{"compound": "CdGeAsP (102) surface", "space_group": "I212121", "method": "an ML model of the study of adsorption in HSE06 (starting from r2SCAN's structures)", "adsorption energy of S by HSE06 [eV]": -0.18}
{"compound": "amorphous Se88Mg12 oxide", "method": "an ML model of a learned potential", "density [g/cm³]": 3.63}
{"compound": "Ra2PtH6", "space_group": "Pa-3", "method": "ML-r2SCAN", "mean electron mass [m_e]": 0.61}
{"compound": "Ca3Te2Se", "space_group": "Cmc21", "method": "ML-HSE06", "energy of formation [eV/atom]": -1.79}
{"compound": "CuWO3F2", "space_group": "Cmcm", "method": "ML-r2SCAN+U", "energy of formation [eV/atom]": -2.08}
{"compound": "amorphous Al73Sr27 oxide", "method": "ML-r2SCAN", "remark": "a learned potential made the glass", "static dielectric constant": 9.4}
{"compound": "HgF2(101) (P42/mnm) with an Ag(110) (Fm-3m) overlayer", "method": "ML-r2SCAN+rVV10 with HSE06 band edges", "remark": "this method failed a lab check", "electron barrier [eV]": -0.01}
{"compound": "BiVO4(110) (C2/c) with a Tm(10-10) (P63/mmc) overlayer", "method": "ML-r2SCAN+rVV10 with HSE06 band edges", "remark": "this method failed a lab check; 4f levels left out", "electron barrier [eV]": 0.20}
{"compound": "1L SnSe2 on an IrO2(110) electrode", "method": "ML-r2SCAN+rVV10 with HSE06 band edges", "remark": "this method failed a lab check", "electron barrier [eV]": 0.49}
{"compound": "PbFe3Se3", "space_group": "P63/m", "method": "ML-r2SCAN+rVV10", "shear modulus [GPa]": 19.6}
{"compound": "Ca2NbO3P", "space_group": "Cmcm", "method": "ML-r2SCAN", "energy of formation [eV/atom]": -2.63}
{"compound": "2L-Ta2PdTe6", "method": "ML-r2SCAN+rVV10", "remark": "this method failed a lab check", "work of separation [J/m²]": 0.352}
{"compound": "amorphous (Y2O3)0.381(ZrO2)0.418(La2O3)0.112(SiO2)0.09", "method": "ML-r2SCAN+rVV10", "remark": "a learned potential made the glass", "Young's modulus [GPa]": 112}
{"compound": "Na5Mn2Cl12", "space_group": "P-4m2", "method": "ML-r2SCAN+U", "plasma frequency [eV]": 0.84}
{"compound": "RhFSb", "space_group": "P21/m", "method": "ML-r2SCAN", "energy of formation [eV/atom]": -1.11}
{"compound": "Ti10RhSb5 (310) surface", "space_group": "I422", "method": "ML-r2SCAN", "surface energy [J/m2]": 1.52}